ML-DFT-PBEsol predicts that As2NbNi9 [P4/mmm] has a phonon-limited resistivity at 300 K of 49 μΩ cm.

ML-DFT (r2SCAN) predicts that GaIrRhTi [F-43m] has a plasma frequency of 3.5 eV.

ML-r2SCAN+rVV10 gives O5PbSe2 [C2/c] a bulk modulus of 36 GPa.

ML-DFT (r2SCAN) predicts that Pd3Zr on amorphous ZrO2 (remark: a learned potential made the glass; this method failed a lab check) has an effective work function of 4.2 eV.

ML-r2SCAN, without spin-orbit coupling, over all directions predicts that InLi2N2O2V [Pmn2_1] has a mean electron mass of 2.4 m_e.

ML-r2SCAN+rVV10 with HSE06 band edges gives ML WSi2N4 on a 1T-TaSe2 electrode (remark: this method failed a lab check) an electron barrier of 2.0 eV.

an ML model of an optimally tuned hybrid with spin-orbit coupling predicts that Ag3TaTe4 [P-43m] has a predicted band gap of 2.1 eV.

ML-DFT (r2SCAN) gives Ba3CPt [Pmc2_1] a predicted band gap of 0.0 eV.

ML-DFT (r2SCAN) predicts that Mg5Pd4Zn [P4/mmm] (remark: without LO-TO splitting) has a top optical phonon of 294 cm-1.

ML-hybrid DFT (HSE06) predicts that BaCrSbSe4 [P2_1/m] has a predicted band gap of 0.9 eV.

ML-hybrid DFT (HSE06) predicts that substitutional B on the Ga site (B_Ga) in GaInN2 [Pmc2_1] (remark: further charges may be stable) has a transition level above valence band (+1/0) of 0.1 eV.

ML-DFT (r2SCAN) predicts that Y4Ge3O12 [I-43d] has a mean linear thermal expansion at 300 K of 5 ppm/K.

an ML model of a dielectric-dependent hybrid + SOC gives the junction between KTaO3 and Sr0.5Ba0.5TiO3, (001) orientation, at the in-plane lattice constant of K0.5Na0.5TaO3 (remark: this method failed a lab check) a hole barrier from the first layer into the second of -0.5 eV.

ML-DFT (r2SCAN) predicts that Ca3Mn4Zn2 [C2/m] has a predicted band gap of 0.0 eV.

ML-DFT (r2SCAN) gives an InNi5(010) slab [Cmmm] a surface energy of 1.8 J/m2.

ML-PBE0 predicts that Bi8GeO28Si7 [Cm] has a static permittivity of 18.

ML-r2SCAN with HSE06 band edges gives an interstitial H atom (H_i) in In2O4Zn [Fd-3m] (remark: further charges may be stable) a transition level above valence band (+1/0) of 2.9 eV.

ML-DFT (r2SCAN) gives a Cu4Tm3Zn4(015) slab [Immm] a surface energy of 1.4 J/m2.

ML-HSE06 on a learned potential's paths predicts that migration of the Cd vacancy in Cd2Mg4O21V6 [P-1] (ion charge: 2, path: the easiest) has a migration barrier of 1.4 eV.

ML-DFT (r2SCAN) predicts that Ag2SrTe2 [C2/c] has a mean lattice thermal conductivity with one isotope of each element at 300 K by the Boltzmann equation in r2SCAN of 0.5 W/(m K).

an ML model of a dielectric-dependent hybrid + SOC predicts that the junction between β-Ga1.5Al0.5O3 and β-Ga0.75Al1.25O3, (010) orientation, at the in-plane lattice constant of β-Al0.75Ga1.25O3 (remark: this method failed a lab check) has a hole barrier from the first layer into the second of 0.1 eV.

ML-DFT (r2SCAN) gives BaMgP2Zn [Pnma] an energy of formation of -1.0 eV/atom.

ML-DFT (r2SCAN) gives Bi2Co8N3 [I-42m] a predicted band gap of 0.0 eV.

ML-DFT (r2SCAN) gives Au3Sb4Sm3 [I-43d] an energy of formation of -1.0 eV/atom.